ScNi4B (P6/mmm) / ML-DFT-r2SCAN / interband imaginary permittivity ε″ at 1.25 eV: 38.4
Sr3Pr6Sc2Ga4Ag (Cm) / ML-DFT-r2SCAN / hydrostatic bulk modulus: 39 GPa
K2SnAs2S6 (P-3), at 300 K / ML-r2SCAN+rVV10 / four-phonon percentage of the total scattering rate of heat-carrying phonons: 12.5
Sr2Ir2Ag (Immm) / ML-DFT-r2SCAN / volume: 23.6 Å3/atom
HfMoO4 (P2_1) / ML-r2SCAN+U / maximum on-site magnetic moment: 1.12 μ_B
SrCa3Sn2 (Pmc2_1) / ML-r2SCAN with spin–orbit coupling / r2SCAN+SOC band gap: 0.43 eV
Fe(RuO3)F (P21/c) / ML-r2SCAN+U / maximum sphere-projected spin moment: 3.84 μ_B
ScZnSn (Pnma) / ML-DFT-r2SCAN / average interband ε₂ between 800 and 2500 nm: 29.0
Sr2CaB6O12 (R-3c) / ML-DFT-r2SCAN / density ρ: 3.09 g cm⁻³
Li2CdUSe4 (P-6c2) / ML-r2SCAN shifted to the HSE06 gap / direct absorption onset at α = 10 μm⁻¹: 2.74 eV
LaAu3Ga4Se12 (P-1) / ML-DFT-r2SCAN / electron polaron stabilization energy: 23 meV
Ba2NaAsO6 (I4/m) / ML-DFT-r2SCAN / cohesive energy with SOC: 4.65 eV/atom